Machine-learning estimates, not calculations

hexagonal Nb2AlC(0001)/tetragonal CuAl2(211) by ML-estimated r²SCAN+rVV10 -> work per unit area to separate the interface into two free surfaces 4.01 J/m2
hexagonal NbN(10-11)/orthorhombic Cu2GeTe3(010) by ML-estimated r²SCAN+rVV10 -> work per unit area to separate the interface into two free surfaces 2.09 J/m2
Fdd2 PdF4(010) on Cmce Bi2TeO6(110) by ML-estimated r²SCAN+rVV10 -> work per unit area to separate the interface into two free surfaces 1.54 J/m2
Pnma Sb2S3(100) on F-43m BeSe(100) by ML-estimated r²SCAN+rVV10 -> work per unit area to separate the interface into two free surfaces 0.42 J/m2
Pm-3m ZrRu(111) on I4/mmm In(110) by ML-estimated r²SCAN+rVV10 -> work per unit area to separate the interface into two free surfaces 3.55 J/m2
fcc Cu(111)/orthorhombic SrZnO2(001) by ML-estimated r²SCAN+rVV10 (remark: this method failed a lab check: work of separation) -> work per unit area to separate the interface into two free surfaces 1.44 J/m2
bct Pa(101)/rhombohedral B13C2(0001) by ML-estimated r²SCAN+rVV10 -> work per unit area to separate the interface into two free surfaces 4.8 J/m2
face-centered cubic Au(110)/hexagonal Tc(10-11) by ML-estimated r²SCAN+rVV10 -> work per unit area to separate the interface into two free surfaces 3.49 J/m2